{"formula": "amorphous Sb37Al14Se49", "xc": "ML-r2SCAN+rVV10", "remark": "a learned potential made the glass", "energy of formation from the elements [eV per atom]": -0.4}
{"formula": "glassy Al₇₇Nb₈P₁₅ (at.%)", "xc": "ML-r2SCAN", "remark": "a learned potential made the glass", "energy of formation from the elements [eV per atom]": -0.1}
{"formula": "amorphous Fe59Ni19Nb14Zr8", "xc": "ML-r2SCAN", "remark": "a learned potential made the glass", "energy of formation from the elements [eV per atom]": 0.1}
{"formula": "Sn₇Ge₂₉Sb₃₃Se₃₁ glass (at.%)", "xc": "ML-r2SCAN+rVV10", "remark": "a learned potential made the glass", "energy of formation from the elements [eV per atom]": 0.0}
{"formula": "(Ta₂O₅)₀.₅₀₄(HfO₂)₀.₂₇₁(TiO₂)₀.₂₂₆ glass", "xc": "ML-r2SCAN+rVV10", "remark": "a learned potential made the glass", "energy of formation from the elements [eV per atom]": -3.2}
{"formula": "(Ga₂O₃)₀.₄₇₄(Nb₂O₅)₀.₂₄₆(TiO₂)₀.₂₄₆(Bi₂O₃)₀.₀₃₅ glass", "xc": "ML-r2SCAN+rVV10", "remark": "a learned potential made the glass", "energy of formation from the elements [eV per atom]": -2.4}
{"formula": "Si₀.₇₈Al₀.₁₁B₀.₁₁O₀.₉₁N₀.₆₆ glass", "xc": "ML-r2SCAN+rVV10", "remark": "a learned potential made the glass", "energy of formation from the elements [eV per atom]": -2.1}
{"formula": "amorphous Nb53P26Si21 oxide", "xc": "ML-r2SCAN+rVV10", "remark": "a learned potential made the glass", "energy of formation from the elements [eV per atom]": -2.7}
{"formula": "a-Si-Y-Al-O-N (cation ratio Si:Y:Al = 79:11:10, N/(N+O) = 0.4)", "xc": "ML-r2SCAN+rVV10", "remark": "a learned potential made the glass", "energy of formation from the elements [eV per atom]": -2.2}
{"formula": "Zr₁₆Si₄₂C₁₅N₂₇ glass (at.%, 2.865 g/cc)", "xc": "ML-r2SCAN+rVV10", "remark": "a learned potential made the glass", "energy of formation from the elements [eV per atom]": -0.6}
{"formula": "glassy Nb₈₃Si₁₇ (at.%, 3.115 g/cc)", "xc": "ML-r2SCAN+rVV10", "remark": "a learned potential made the glass", "energy of formation from the elements [eV per atom]": 0.2}
{"formula": "(Ta₂O₅)₀.₄₃₁(Al₂O₃)₀.₂₉₃(ZrO₂)₀.₂₇₆ glass", "xc": "ML-r2SCAN+rVV10", "remark": "a learned potential made the glass", "energy of formation from the elements [eV per atom]": -3.2}